Neural-network predictions for real and hypothetical materials

ML-r2SCAN+U predicts that Ni(VS)2(PS4)2·4H2O (space group I4/m) (remark: without LO-TO splitting) has a maximum zone-center phonon frequency (no LO-TO splitting) of 3390 cm⁻¹.